NaCuSe₂ [Cccm] was studied in ML-r2SCAN meta-GGA, where its predicted band gap equals 0.00 eV.

Within ML-r2SCAN meta-GGA, Hf4Zr3Sc6Ta2 [F-43m] is found to have an energy of formation of 0.09 eV per atom.

Within ML-r2SCAN meta-GGA, GdLu₃Pb₃S₁₁O₃ [Fd3̄m] is found to have an electronic permittivity by r2SCAN of 7.97.

Within ML-r2SCAN meta-GGA, F in the Al matrix (T = 400 K) is found to have a free energy of segregation to grain boundaries of -0.79 eV.

Within ML-r2SCAN+rVV10, KNaSrCl₄ [Imma] is found to have an energy of formation of -2.44 eV per atom.

Within ML-r2SCAN, quasi-harmonic to first order, CaSi4O9 [P21] is found to have a mean linear thermal expansion at 300 K by r2SCAN of 5.8 10⁻⁶/K.

Within ML-r2SCAN+rVV10 with HSE06 band edges, a film of YSb(100) (Fm3̄m) on Ba₅Nb₄O₁₅(0001) (P3̄m1) (remark: this method failed a lab check) is found to have an electron barrier of 0.40 eV.

Within ML-r2SCAN+rVV10, the (100) surface of Sr2V3ZnSi3B4 [P1] is found to have a surface energy of 1.56 J/m².

Al0.75Ga0.25As0.6875Sb0.3125/In0.1875Al0.8125As0.6875Sb0.3125 on Ge(110) was studied in ML-HSE06+SOC (remark: this method failed a lab check), where its hole barrier from the first layer into the second equals -0.05 eV.

Within ML-DD-RSH-CAM, a Si_{Ga} center in YGaO₃ [Pnma] (remark: further charges may be stable) is found to have a transition level above valence band (+1/0) of 7.02 eV.

the NiZr₇(101̄3) surface [P6̄m2] was studied in ML-r2SCAN meta-GGA, where its surface energy equals 1.81 J/m².

Within ML-r2SCAN+rVV10, the Ba₃B₂Se₆(010) surface [C2/c] (from the bulk band edges) is found to have an ionization potential of 4.39 eV.